Learned estimates of DFT results for real and hypothetical materials

At the ML-r2SCAN level, YBaMn4 (Pm-3m) shows an interband ε2 (1 eV) of 26.9.